ML-HSE06 gives F$_{i}$ in AlSr$_{3}$F$_{9}$ (space group Pnma) (remark: further charges may be stable) an E$_{c}$ − ε(+/0) of 8.18 eV.

ML-HSE06 gives Ba on K's site in K2Na4Be2O5 (space group P42/mnm) (remark: further charges may be stable) an E$_{c}$ − ε(+/0) of 0.10 eV.

ML-HSE06 gives Sn on Ga's site in Zn2GaPN4 (space group I-4) (remark: further charges may be stable) an E$_{c}$ − ε(+/0) of 0.32 eV.

ML-r²SCAN with HSE06 band edges predicts that Gd$_{i}$ in Gd$_{3}$BS$_{6}$ (space group R$\bar{3}$) (remark: further charges may be stable) has an E$_{c}$ − ε(+/0) of 0.38 eV.

ML-r²SCAN with HSE06 band edges predicts that Se$_{Sb}$ in Ba$_{3}$SbF$_{3}$ (space group P2$_{1}$/m) (remark: further charges may be stable) has an E$_{c}$ − ε(+/0) of 0.17 eV.

ML-HSE06 predicts that Se$_{i}$ in HgMgSe$_{2}$ (space group P3m1) (remark: further charges may be stable) has an E$_{c}$ − ε(+/0) of 0.70 eV.

ML-HSE06 gives S$_{Zn}$ in ZnS (space group P6$_{3}$mc) (remark: further charges may be stable) an E$_{c}$ − ε(+/0) of 2.71 eV.

ML-HSE06 gives F$_{S}$ in PoSiS$_{3}$ (space group P2$_{1}$/c) (remark: further charges may be stable) an E$_{c}$ − ε(+/0) of 0.75 eV.

ML-HSE06 predicts that Ta$_{Mg}$ in double perovskite TiMgGd$_{2}$O$_{6}$ (remark: further charges may be stable) has an E$_{c}$ − ε(+/0) of 0.62 eV.

ML-HSE06 gives O$_{i}$ in CrO$_{3}$ (space group P$\bar{1}$) (remark: further charges may be stable) an E$_{c}$ − ε(+/0) of 1.73 eV.

ML-r²SCAN with HSE06 band edges predicts that O vacancy in Ra2PtSnO6 (space group P21/c) (remark: further charges may be stable) has an E$_{c}$ − ε(+/0) of 1.22 eV.

ML-r²SCAN with HSE06 band edges predicts that Al$_{Sr}$ in SrMg$_{3}$O$_{4}$ (space group Cm) (remark: further charges may be stable) has an E$_{c}$ − ε(+/0) of 0.36 eV.

ML-HSE06 predicts that Cl on S's site in GaS (space group P63/mmc) (remark: further charges may be stable) has an E$_{c}$ − ε(+/0) of 0.71 eV.

ML-DD-RSH-CAM gives Cl$_{Se}$ in GeSiSe$_{4}$ (space group I$\bar{4}$) (remark: further charges may be stable) an E$_{c}$ − ε(+/0) of 1.20 eV.

ML-r²SCAN with HSE06 band edges gives Sn$_{Ga}$ in Ga$_{2}$Ru (space group Fddd) (remark: further charges may be stable) an E$_{c}$ − ε(+/0) of 0.00 eV.

ML-HSE06 gives interstitial Li in K2LiYH6 (space group R-3m) (remark: further charges may be stable) an E$_{c}$ − ε(+/0) of 0.30 eV.

ML-DD-RSH-CAM predicts that Hf$_{Y}$ in Sn$_{4}$Ag$_{3}$Mg$_{3}$Y$_{3}$P$_{2}$ (space group P6$_{3}$mc) (remark: further charges may be stable) has an E$_{c}$ − ε(+/0) of 0.06 eV.

ML-r²SCAN with HSE06 band edges predicts that Al$_{Mg}$ in Zn$_{3}$MgS$_{4}$ (space group I$\bar{4}$2m) (remark: further charges may be stable) has an E$_{c}$ − ε(+/0) of 0.03 eV.

ML-DD-RSH-CAM gives V$_{O}$ in GeO$_{2}$ (space group Pnnm) (remark: further charges may be stable) an E$_{c}$ − ε(+/0) of 1.45 eV.

ML-HSE06 gives Al on Sn's site in TiSn7O16 (space group Immm) (remark: further charges may be stable) an E$_{c}$ − ε(+/0) of 3.07 eV.

ML-HSE06 predicts that Fe on Zn's site in SrZn2O3 (space group Immm) (remark: further charges may be stable) has an E$_{c}$ − ε(+/0) of 0.73 eV.

ML-HSE06 gives Zn$_{Mg}$ in BeMgS$_{2}$ (space group Pna2$_{1}$) (remark: further charges may be stable) an E$_{c}$ − ε(+/0) of 4.58 eV.

ML-r²SCAN with HSE06 band edges predicts that V$_{O}$ in Mg$_{2}$GeO$_{4}$ (space group Imma) (remark: further charges may be stable) has an E$_{c}$ − ε(+/0) of 1.50 eV.

ML-HSE06 predicts that F$_{S}$ in InCdPS (space group R3m) (remark: further charges may be stable) has an E$_{c}$ − ε(+/0) of 0.04 eV.